Task: estimate the ML-r2SCAN with HSE06 band edges result for HfPt3 in contact with O-terminated diamond(001) (remark: this method failed a lab check).
Answer: Φ_Bn 3.30 eV